1. glassy Zr$_{0.55}$Si$_{0.24}$Sr$_{0.21}$O$_{1.79}$: ML-r2SCAN+rVV10 (remark: a learned potential made the glass) density 4.5 g/cc
2. InAs$_{0.8125}$P$_{0.1875}$/Si$_{0.3125}$Ge$_{0.6875}$ interface on a (001) In$_{0.3125}$Ga$_{0.6875}$As$_{0.9375}$P$_{0.0625}$ substrate: ML-HSE06 with spin–orbit coupling (remark: this method failed a lab check) band offset VBM(InAs$_{0.8125}$P$_{0.1875}$) − VBM(Si$_{0.3125}$Ge$_{0.6875}$) -0.2 eV
3. PrYO2(O2) [Cm]: ML-DD-RSH-CAM with spin-orbit coupling (remark: 4f levels left out) estimated band gap 7.1 eV
4. trigonal dititanium oxide (0001) grown on orthorhombic barium titanate (010), fit 3: ML-r2SCAN+rVV10 (remark: this method failed a lab check) work of interfacial separation 2.6 J m⁻²
5. TaSn$_2$/InAlAs$_2$(001) stack: ML-r2SCAN with HSE06 band edges (remark: this method failed a lab check) n-type Schottky barrier 0.7 eV
6. cubic aluminum arsenide (110) covered by fcc silver(111): ML-r2SCAN+rVV10 with HSE06 band edges (remark: this method failed a lab check) n-type Schottky barrier 1.0 eV
7. trigonal Nb$_5$Rh$_4$Pt(1$\bar{2}$0) surface [P$\bar{3}$, #147]: ML-DFT (r2SCAN) electron work function 4.4 eV
8. amorphous La2O3–SiO2–Ta2O5 (43.5 mol% La2O3, 47.3 mol% SiO2, 9.2 mol% Ta2O5): ML-hybrid DFT (HSE06) (remark: a learned potential made the glass) estimated energy gap including band tails 5.4 eV